Surrogate-model predictions

Within surrogate r2SCAN, Sc_Au with a neighbouring V_Au in Au (fcc) is found to have a rate-limiting migration barrier of 0.76 eV.
Fe(i)(0) in rutile SnO2 was studied in ML-r2SCAN, where its long-range migration barrier equals 0.38 eV.
Vacancy-mediated Fe_C (V_C partner) carrying total charge -1 in SiC (P63mc) (4H) was studied in ML-HSE06, where its hopping barrier for long-range diffusion equals 3.84 eV.
Within ML-estimated r2SCAN, interstitial F with charge +1 in zinc-blende GaP is found to have a migration enthalpy of 1.51 eV.
Within ML-estimated r2SCAN, interstitial Te diffusion in Si3N4 (P63/m) (β-phase, charge +2) is found to have a migration barrier of 0.26 eV.
Migration of interstitial Co in LiTaO3 (R3c) (rhombohedral, charge +3) was studied in surrogate r2SCAN, where its migration barrier equals 2.5 eV.
Within ML-predicted r2SCAN, interstitially diffusing Pt with charge +1 in zinc-blende ZnSe is found to have a hopping barrier for long-range diffusion of 0.38 eV.
Within surrogate r2SCAN, interstitial Cr [+2] in YOF (rhombohedral) is found to have a migration barrier of 1.73 eV.
Mobile interstitial Ge in the +4 charge state in bixbyite In2O3 was studied in ML-predicted r2SCAN, where its diffusion barrier equals 1.48 eV.
Within ML-HSE06, vacancy-mediated As_S (V_S partner) [+1] in zinc-blende ZnS is found to have a rate-limiting migration barrier of 1.87 eV.
The interstitial N atom carrying total charge +3 in CaF2 (fluorite-type) was studied in estimated r2SCAN, where its energy barrier for diffusion (excluding formation) equals 1.02 eV.
Si(i) [-2] in hexagonal La2O3 was studied in ML-HSE06, where its migration enthalpy equals 1.17 eV.
The +3 state of the interstitial La atom in SiGe, ordered as zinc blende (the real alloy is random) was studied in ML-estimated r2SCAN, where its migration energy equals 1.46 eV.
Within ML-estimated r2SCAN, interstitial Ru atoms, q = +3 in CdTe (zinc-blende) is found to have a hopping barrier for long-range diffusion of 1.12 eV.
Co_int, q = 0 in β-Ga2O3 was studied in ML-predicted r2SCAN, where its hopping barrier for long-range diffusion equals 0.15 eV.
Bi_C with a neighbouring V_C in charge state 0 in C (Fd-3m) (diamond-cubic) was studied in ML-estimated r2SCAN, where its migration enthalpy equals 10.75 eV.
Ga_int, q = +3 in tetragonal ZrO2 was studied in ML-predicted r2SCAN, where its rate-limiting migration barrier equals 1.97 eV.
Re in interstitial configuration in the 0 charge state in AlAs (F-43m) (zinc-blende) was studied in ML-r2SCAN, where its long-range migration barrier equals 1.29 eV.
Zr_Be–V_Be pair in charge state -2 in BeO (wurtzite) was studied in estimated HSE06, where its migration enthalpy equals 2.35 eV.
Si migration by the interstitial mechanism in HfO2 (Pca21) (polar orthorhombic, charge +2) was studied in ML-predicted r2SCAN, where its energy barrier for diffusion (excluding formation) equals 1.76 eV.
Mo in interstitial configuration carrying total charge +2 in BAs (F-43m) (zinc-blende) was studied in ML-HSE06, where its energy barrier for diffusion (excluding formation) equals 2.49 eV.
Within ML-estimated r2SCAN, P migration by the interstitial mechanism in WS2 (P63/mmc) (bulk 2H, charge +1) is found to have a kinetic barrier to long-range diffusion of 1.01 eV.